Estimates, from a fitted model

For each compound: ML-estimated thermal conductivity λ [W/(m K)]; ML-estimated Debye temperature θ_D [K]; ML-estimated linear thermal expansion coefficient [10⁻⁶/K]; ML-estimated formation enthalpy [eV/atom]; ML-estimated highest optical phonon frequency [cm⁻¹]
Mn0.95Cd0.05I: 1.3, 150, 25.0, -0.51, 222
Ag2 Mg1 Te2: 0.42, 160, 18.2, -0.47, 215
Ag1 Ga1 S2 Te2 W1: 1.1, 180, 11.4, -0.43, 417
YAl3C3: 12, 750, 7.4, -0.50, 784
In3Nb: 5.4, 300, 12.4, -0.09, 195
YNiN: 16, 410, 10.5, -1.17, 570
B1 Rb9 S6: 0.71, 150, 30.9, -1.23, 604
Ir1 Mo6 S8 [R3̄]: 3.2, 320, 10.9, -0.74, 455
Cr2TeAs4: 3.1, 290, 10.8, -0.27, 301
LiIn₀.₄Tl₀.₆C: 7.3, 340, 14.5, 0.24, 591
Nb3 Sn1 Te6 [Pnma]: 1.2, 210, 12.8, -0.54, 261
Li2WCl4O2 [Pbcn]: 1.3, 210, 28.0, -1.80, 953
Zr₀.₈₂Ti₀.₁₈CoSb: 11, 390, 8.6, -0.76, 270
Rb2AgBr3 [R-3]: 0.53, 130, 34.4, -1.53, 135
Ge7 Se1: 10, 290, 11.0, -0.05, 269
SiRhSb: 13, 380, 8.9, -0.51, 374
Ba1 Pr2 S4: 1.2, 260, 13.1, -2.42, 315
Mg2Ge0.44Si0.56: 4.1, 530, 13.5, -0.30, 281
Fe6 O8 Pt1: 5.1, 440, 10.2, -1.46, 613
Cr1 Sn1 Te3: 1.2, 180, 12.7, -0.31, 249
Al2 Ba1 Ge1 S6: 1.0, 290, 10.9, -1.37, 508
Cs6MgSe4 [P63mc]: 0.51, 120, 30.5, -1.38, 225
HfTi₀.₁₅W₁.₈₅: 34, 310, 5.4, -0.08, 302
ZrSe5: 2.1, 170, 12.3, -0.77, 299